Surrogate-model predictions for possibly hypothetical materials.

Compound	Space group	Theory	Energy of the lowest-lying plasmon [eV]
NiCo<sub>2</sub>Ge	Fmmm, No. 69	ML-DFT (r2SCAN)	19
AuSi<sub>4</sub>Se<sub>2</sub>S	P2/m, No. 10	ML-r2SCAN+rVV10	18
YSrSi<sub>2</sub>	Amm2, No. 38	ML-DFT (r2SCAN)	14
CuNiRhCa	Pmmm, No. 47	ML-DFT (r2SCAN)	10
Ag<sub>4</sub>Sc<sub>5</sub>Si	P4/mmm, No. 123	ML-DFT (r2SCAN)	12
CuCa<sub>2</sub>AsP	Pmmn, No. 59	ML-r2SCAN+rVV10	5
Ni<sub>2</sub>Pd<sub>2</sub>Zr<sub>2</sub>Mg	C2/m, No. 12	ML-DFT (r2SCAN)	13
ReTi<sub>2</sub>N	P6<sub>3</sub>/mmc, No. 194	ML-DFT (r2SCAN)	13
LaZn2MnSi	Imm2	ML-DFT (r2SCAN)	14
Sc2Ni5Pt	Amm2	ML-DFT (r2SCAN)	12
HgGeSe	Cmme	ML-r2SCAN+rVV10	14
Ru<sub>9</sub>In<sub>7</sub>Ta<sub>2</sub>Y<sub>3</sub>La<sub>36</sub>	R-3m, No. 166	ML-DFT (r2SCAN)	11
Ba6GaPt2	C2/m	ML-r2SCAN+rVV10	8
VRuRhAu	R3	ML-DFT (r2SCAN)	11
MnCrVGe	F-43m, No. 216	ML-DFT (r2SCAN)	19
Sn<sub>3</sub>Zn<sub>2</sub>Mg<sub>3</sub>	Cmcm, No. 63	ML-DFT (r2SCAN)	13